# Approximate values from a learned model for real and hypothetical materials

Formula  Symmetry  Case  Method  Remark  (1+/0) thermodynamic transition level above the valence band edge [eV]
Ca₃In₂P₄  C2/c  nickel substituting for indium (Ni_In)  ML-r2SCAN with HSE06 band edges  further charges may be stable  0.09
SrY₂O₄  Cmcm  chlorine substituting for oxygen (Cl_O)  ML-HSE06  further charges may be stable  4.69